Estimates from a network trained on simulations for materials that may not exist

With ML-r²SCAN+rVV10, we obtain for Rb₂OSeCl₄ in No. 63 a conduction-band effective mass of 1.44 m_e. Calculations on Li₃Pa₄Mn₄AgS₁₆ (010) in No. 74 (from the bulk band edges) with ML-r²SCAN+rVV10 yield an IP of 5.44 eV. Calculations on SrZn₂O₃ in No. 31 with ML-DFT-HSE06 yield an estimated E_gap of 3.11 eV. With ML-DFT-r2SCAN, we obtain for K₄Co₂W₂N₇ in No. 2 an estimated E_gap of 0.38 eV.